Learned estimates of DFT results for known or invented materials:

## SrSi7P10 [P1, No. 1], V_P center
ML-DD-RSH-CAM results
remark: further charges may be stable
donor level (+/0) above E_v: 1.0 eV

## In0.625Ga0.375As0.5625Sb0.4375/GaSb interface (substrate: InAs0.875P0.125(001))
ML-HSE06 + spin-orbit coupling results
remark: this method failed a lab check
electron barrier from In0.625Ga0.375As0.5625Sb0.4375 into GaSb: 0.6 eV

## RhPtAuIn [F-43m, No. 216]
ML-r2SCAN results
formation enthalpy: -0.3 eV per atom

## Y2CrTiO6 [P2_1/c, No. 14]
ML-r2SCAN+U results
formation enthalpy: -3.4 eV per atom

## B2SeS2 [R3m, No. 160]
ML-r2SCAN results
formation enthalpy: -0.3 eV per atom

## RaRu6O11 [Cmcm]
ML-r2SCAN+U results
remark: without LO-TO splitting
highest Γ-point phonon frequency: 694 cm^-1

## Mg2Zn2Te3Se [C2, No. 5], V_Zn center
ML-HSE06 results
remark: further charges may be stable
acceptor level (0/−) above E_v: 0.7 eV

## BaCu4Se3 [Cmcm, No. 63]
ML-r2SCAN results
average electron effective mass: 0.3 m₀

## Bi2SiO5(100) [Cmc2_1] covered by CsAuCl3(001) [I4/mmm]
ML-r2SCAN+rVV10 with HSE06 band edges results
hole barrier from CsAuCl3 into Bi2SiO5: 1.9 eV

## Mg2BeIn2C3 [Amm2, No. 38]
ML-HSE06 results
estimated VBM–CBM gap: 0.0 eV

## Ba4SrRu3O12 [P63mc], at 300 K
ML-r2SCAN results
isotopically pure lattice thermal conductivity: 1.3 W/m-K

## Sc8Cu2Ni2RuW3 [R-3m, No. 166]
ML-r2SCAN results
bulk modulus K: 123 GPa